Formula, Space group, Case, Theory, Remark, (+/0) thermodynamic transition level above the valence band edge [eV]
Sr₇Si(BO₃)₆, "R3̄, no. 148", oxygen interstitial (Oᵢ), ML-r2SCAN with HSE06 band edges, further charges may be stable, 0.70